Calculated results with some random noise added

## 4H-SiC, 1NN complex of O occupying one C site with the V_C defect
approximate HSE06 results
energy lowering upon pairing, O_C(+2) + v_C(+2) → O_C–v_C(+4): -1.27 eV

## diamond cubic Si, Au atom occupying a Si site
approximate HSE06 results
remark: at or just beyond a band edge in HSE06
+2/+1 level, VBM-referenced: -0.3 eV

## monoclinic HfO2, Sn replacing a Hf atom paired with a Ti atom occupying a Hf site
approximate HSE06 results
charge-neutral pair binding energy: -0.05 eV

## β-Si3N4, complex of Hf in place of one Si atom and substitutional Si on the N sublattice
approximate HSE06 results
remark: Hf_Si–Si_N(+3) may not be converged
(+3/+1) level measured from the valence band maximum: 2.02 eV